Approximate values from a learned model for real and hypothetical materials (not first-principles results)

ML-DFT-r2SCAN run on Tm2Cu(SO4)2(TeO3)2 (P-1) finished: isochoric specific heat at 298 K = 0.391 J/(g K)
ML-r2SCAN+U+rVV10 run on WI4 (Cm) finished: isochoric specific heat at 298 K = 0.175 J/(g K)
ML-r2SCAN+rVV10 run on Ti3V6Pt2Se7S12 (C2221) finished: isochoric specific heat at 298 K = 0.373 J/(g K)
ML-r2SCAN+rVV10 run on K2GaAlTe4 (I-42m) finished: isochoric specific heat at 298 K = 0.279 J/(g K)
ML-r2SCAN+rVV10 run on C22H24S2 (P-1) finished: isochoric specific heat at 298 K = 1.17 J/(g K)
ML-r2SCAN+U+rVV10 run on rubidium magnesium chloride (P63cm) finished: isochoric specific heat at 298 K = 0.543 J/(g K)
ML-DFT-r2SCAN run on MgGaAlS4 (I-4) finished: isochoric specific heat at 298 K = 0.605 J/(g K)
ML-DFT-r2SCAN run on Ti2GeWN6 (Pna21) finished: isochoric specific heat at 298 K = 0.404 J/(g K)
ML-r2SCAN+rVV10 run on K2AgHgBr5 (I-42m) finished: isochoric specific heat at 298 K = 0.279 J/(g K)
ML-DFT-r2SCAN run on Ca2Ag (I4/mmm) finished: isochoric specific heat at 298 K = 0.390 J/(g K)
ML-DFT-r2SCAN run on YFeV2O8 (I-4m2) finished: isochoric specific heat at 298 K = 0.593 J/(g K)
ML-r2SCAN+rVV10 run on Ge3Bi2Sb2Se15 (P3) finished: isochoric specific heat at 298 K = 0.256 J/(g K)
ML-DFT-r2SCAN run on BaNi(TeO3)2 (C2/c) finished: isochoric specific heat at 298 K = 0.366 J/(g K)
ML-DFT-r2SCAN run on Zr6CuAl2 (P-62m) finished: isochoric specific heat at 298 K = 0.318 J/(g K)
ML-r2SCAN+U run on Cs3KMn2F12 (P42/mnm) finished: isochoric specific heat at 298 K = 0.492 J/(g K)
ML-DFT-r2SCAN run on LiMgAlH6 (P321) finished: isochoric specific heat at 298 K = 1.35 J/(g K)